Surrogate-model predictions for possibly hypothetical materials:

- NbZn<sub>3</sub> (Pm-3m), (111) surface: ML-RPBE RPBE adsorption energy of N -0.9 eV
- Li3In4AgTe8 (I-42d), (110) surface: ML-RPBE ΔE<sub>ads</sub>(CO) at the RPBE level -0.3 eV
- BaCaSi<sub>4</sub>O<sub>10</sub> (P4/ncc), (001) surface: an ML model of the study of adsorption in HSE06 (starting from r2SCAN's structures) E<sub>ads</sub>(F) from HSE06 1.9 eV
- Ti<sub>4</sub>BeB<sub>7</sub> (C2), (11-1) surface: ML-RPBE RPBE adsorption energy of O -2.0 eV
- CaLaAu2 (P21/m), (10-3) surface: ML-r²SCAN ΔE_H* (r2SCAN) -0.6 eV
- TiTaPC (P-3m1), (10-10) surface: ML-BEEF-vdW, on RPBE's structures BEEF-vdW hydrogen adsorption energy E<sub>ads</sub> -0.4 eV
- MnCuAl (P4/nmm), (110) surface: an ML model of the study of adsorption in HSE06+D4 (starting from r2SCAN's structures) energy change on hydrogen adsorption using the HSE06 hybrid functional with Grimme's D4 dispersion -0.5 eV
- LiSb (P6<sub>3</sub>/mmc), (10-10) surface: ML-r²SCAN *NH<sub>3</sub> adsorption energy ΔE from r2SCAN -0.7 eV
- Sn2Se3S (R-3m), (01-12) surface: ML-RPBE ΔE<sub>ads</sub>(OH) at the RPBE level 0.8 eV
- Y<sub>5</sub>Rh<sub>4</sub>Zn<sub>2</sub> (I4/mmm), (001) surface: ML-r²SCAN ΔE_Cl* (r2SCAN) -2.7 eV
- KRh3O6 (P-4), (100) surface: ML-RPBE RPBE adsorption energy of Cl -0.5 eV
- Ti4Sn2C (I4/mmm), (103) surface: an ML model of the study of adsorption in HSE06 (starting from r2SCAN's structures) E<sub>ads</sub>(Cl) from HSE06 -2.7 eV